Calculated results with some random noise added

β-Ga2O3, Al_Ga-Mg_Ga pair; approximate HSE06; binding energy of the complex formed via Al_Ga(0) + Mg_Ga(+1) → Al_Ga–Mg_Ga(+1) 0.68 eV
alpha-quartz SiO2, Al substituting for Si in the first coordination shell of an extra Cu atom between lattice sites; approximate HSE06; binding energy of the complex formed via Al_Si(-1) + Cu_i(+2) → Al_Si–Cu_i(+1) 2.58 eV
diamond-cubic Ge, C on Ge's site next to In on Ge's site; approximate HSE06; complex binding energy with E_F at mid-gap 0.51 eV
HfZrO4 in Pc, H_i defect as a nearest neighbour of substitutional Ti on the Hf site, an ordered alloy; approximate HSE06; defect-pair binding energy for Ti_Hf(-1) + H_i(+1) → Ti_Hf–H_i(0) 0.56 eV
monoclinic HfO2 in P21/c, single H interstitial in the first coordination shell of W occupying one Hf site; approximate HSE06; complex binding energy for total charge +3 -0.37 eV
wurtzite AlN, complex of Ga on the Al sublattice and one Zn atom in place of a host Al atom at nearest-neighbour separation; approximate HSE06; energy gain upon Ga_Al(0) + Zn_Al(0) → Ga_Al–Zn_Al(0) 0.06 eV
2H-MoS2 in P63/mmc, nearest-neighbor pair of a Ti_Mo substitution and chlorine at a sulfur site; approximate HSE06; binding energy evaluated at the conduction band's bottom 1.02 eV
4H-SiC, O_C-O_C pair; approximate HSE06; binding energy for O_C(0) + O_C(0) + e⁻ → O_C–O_C(-1) 1.49 eV
hexagonal GaN, Ge_Ga-Zn_Ga pair; approximate HSE06; binding energy (positive if they attract) (Ge_Ga(+1) + Zn_Ga(-1) → Ge_Ga–Zn_Ga(0)) 0.16 eV
α-Al2O3, C occupying one Al site and Y occupying one Al site on neighbouring sites; approximate HSE06; pair binding energy (C_Al(+2) + Y_Al(0) → C_Al–Y_Al(+2)) 0.68 eV
monoclinic ZrO2 in P21/c, Hf_Zr substitution next to nitrogen substituting for oxygen; approximate HSE06; fixed-charge binding energy (q = +2) 0.16 eV
beta-Si3N4 in P63/m, one Al atom in place of a host Si atom directly beside Mg substituting for Si; approximate HSE06; binding energy (positive if they attract) (Al_Si(-1) + Mg_Si(-1) → Al_Si–Mg_Si(-2)) 0.25 eV
hexagonal BN, one H atom in an interstitial position in the first coordination shell of a single Be atom replacing B; approximate HSE06; binding energy (Fermi level at mid-gap) 1.7 eV
rutile TiO2, Nb_Ti substitution beside substitutional Ga on the Ti sublattice; approximate HSE06 (remark: sensitive to the host's soft mode); binding energy (positive if they attract) (Ga_Ti(-1) + Nb_Ti(0) → Ga_Ti–Nb_Ti(-1)) 0.25 eV
diamond cubic Si, 1NN complex of one Ga atom in place of a host Si atom with a single B atom replacing Si; approximate HSE06; complex binding energy, B_Si(-1) + Ga_Si(-1) + h⁺ → B_Si–Ga_Si(-1) -0.43 eV
bixbyite In2O3, C_O-C_O complex; approximate HSE06 (remark: C_O–C_O(+8) is lower with its parts further apart; C_O–C_O(+8) may not be converged; the host may rearrange around C_O(+4); a level of C_O–C_O may be missing); binding energy (positive if they attract) (C_O(+4) + C_O(+4) → C_O–C_O(+8)) -3.93 eV
rutile SnO2 in P42/mnm, N substituting for O paired with Zn in place of one Sn atom; approximate HSE06; fixed-charge binding energy for N_O(+2) + Zn_Sn(0) → N_O–Zn_Sn(+2) 5.08 eV
C in Fd-3m, single Be atom replacing C with Mg substituting for C as its nearest neighbour; approximate HSE06; complex binding energy for total charge +1 5.84 eV
zinc-blende GaAs, first-neighbour pair formed by As occupying one Ga site and the N_As substitutional defect; approximate HSE06; binding energy (positive if they attract) (between neutral defects) 1 eV